CsInO2 (P63/mmc), at 300 K by ML-r2SCAN → isochoric heat capacity 2.11 MJ/(m³ K)
In2SnS4 (No. 62), at 300 K by ML-r2SCAN → isochoric heat capacity 1.66 MJ/(m³ K)
Na3InS3 (P21/c), at 300 K by ML-r2SCAN → isochoric heat capacity 1.60 MJ/(m³ K)
Ba4Cu4HS4O2F3 (No. 1), at 300 K by ML-r2SCAN → isochoric heat capacity 2.02 MJ/(m³ K)
MgAl2Te4 (No. 121), at 300 K by ML-r2SCAN+rVV10 → isochoric heat capacity 1.22 MJ/(m³ K)
CoGeAsO6 (No. 163), at 300 K by ML-r2SCAN+U → isochoric heat capacity 3.00 MJ/(m³ K)
Ca5ZnO6 (No. 12), at 300 K by ML-r2SCAN+U → isochoric heat capacity 2.67 MJ/(m³ K)
Na8PtO6 (No. 148), at 300 K by ML-r2SCAN → isochoric heat capacity 2.73 MJ/(m³ K)
CaHf3O6(PO4)2 (No. 11), at 300 K by ML-r2SCAN+U → isochoric heat capacity 2.14 MJ/(m³ K)
SrTi(BO3)2 (No. 148), at 300 K by ML-r2SCAN → isochoric heat capacity 2.33 MJ/(m³ K)
Cu2CaSnS4 (No. 82), at 300 K by ML-r2SCAN → isochoric heat capacity 1.72 MJ/(m³ K)
CuSr5O6 (No. 12), at 300 K by ML-r2SCAN → isochoric heat capacity 2.30 MJ/(m³ K)
Zn3ScGaO6 (No. 160), at 300 K by ML-r2SCAN → isochoric heat capacity 2.81 MJ/(m³ K)
SrVRuO6 (P-31c), at 300 K by ML-r2SCAN → isochoric heat capacity 2.39 MJ/(m³ K)
weberite-type Y3TaO7 (No. 20), at 300 K by ML-r2SCAN → isochoric heat capacity 2.41 MJ/(m³ K)
SrLiAlSe3 (No. 11), at 300 K by ML-r2SCAN → isochoric heat capacity 1.59 MJ/(m³ K)